Estimated by a model fitted to DFT

| crystal | space group | case | theory | result |
|---|---|---|---|---|
| cubic diamond (C) | - | Ru on C's site next to interstitial F | ML-HSE06 | complex binding energy, Ru_C(+2) + F_i(-1) → Ru_C–F_i(+1) 3.1 eV |
| wurtzite AlN | - | Sb substituting for Al directly beside an empty N lattice site | estimated HSE06 | defect-pair binding energy for Sb_Al(+1) + v_N(+1) → Sb_Al–v_N(+2) 1.43 eV |
| rutile TiO2 | - | nearest-neighbor pair of N on the O site and Ga replacing a Ti atom | ML-HSE06 | binding energy (attraction positive) for Ga_Ti(-1) + N_O(-1) → Ga_Ti–N_O(-2) -0.1 eV |
| wurtzite ZnO | P63mc | Fe occupying one Zn site immediately neighbouring Ca substituting for Zn | surrogate HSE06 | binding energy, neutral complex from neutral partners 0.08 eV |
| InGaZnO4 | P2/m | Zn on Ga's site next to interstitial In, an ordered alloy | ML-estimated HSE06 | energy released by the reaction Zn_Ga(-1) + In_i(+3) → Zn_Ga–In_i(+2) 2.17 eV |
| beta-Si3N4 | P63/m | P atom occupying a N site next to an O atom at an interstitial site | ML-HSE06 | binding energy evaluated at mid-gap 1.33 eV |
| quartz-type GeO2 | - | nearest-neighbour configuration of the Sc_Ge substitutional defect and a single Zr atom replacing Ge | surrogate HSE06 | defect-pair binding energy for Sc_Ge(-1) + Zr_Ge(0) → Sc_Ge–Zr_Ge(-1) 0.04 eV |
| wurtzite GaN | - | Ca_Ga-Y_Ga pair | surrogate HSE06 | binding energy (positive if they attract) (Fermi level at mid-gap) -0.07 eV |
| CuAu-I ordered InGaAs2 | - | nearest-neighbor pair of an Y atom occupying a Ga site and a Nb_Ga substitution, an ordered alloy | estimated HSE06 | defect-pair binding energy for Nb_Ga(0) + Y_Ga(0) → Nb_Ga–Y_Ga(0) 0.09 eV |
| orthorhombic Si2N2O | - | complex of a Ca_Si substitution and an extra, interstitial Cu atom | ML-predicted HSE06 | binding energy of the neutral pair 5.6 eV |
| Hf0.5Zr0.5O2 in hafnia's polar orthorhombic form, with Hf and Zr in alternate (001) planes | - | K interstitial and a single B atom replacing Zr side by side | ML-HSE06 | reaction energy gain for B_Zr(0) + K_i(+1) → B_Zr–K_i(+1) 1.03 eV |
| monoclinic ZrO2 | - | interstitial O atom next to La substituting for Zr | surrogate HSE06 | binding energy (positive if they attract) (La_Zr(0) + O_i(+2) → La_Zr–O_i(+2)) 0.95 eV |
| monoclinic HfO2 | P21/c | Na substituting for Hf and a single Zr atom replacing Hf on neighbouring sites | estimated HSE06 | stabilization energy of the pair in Na_Hf(-1) + Zr_Hf(0) → Na_Hf–Zr_Hf(-1) 0.03 eV |
| bixbyite In2O3 | Ia-3 | single Ga atom replacing In directly beside Br occupying one O site | estimated HSE06 | complex binding energy with E_F at the host's own trapped hole's level 0.53 eV |
| α-quartz SiO2 | - | single Cu interstitial immediately neighbouring substitutional I on the O site | estimated HSE06 | E_B (neutral) 3.29 eV |
| bulk 2H-MoS2 | - | Na_Mo substitutional defect immediately neighbouring an extra Fe atom between lattice sites | ML-predicted HSE06 | defect-pair binding energy for Na_Mo(-1) + Fe_i(+2) → Na_Mo–Fe_i(+1) 1.73 eV |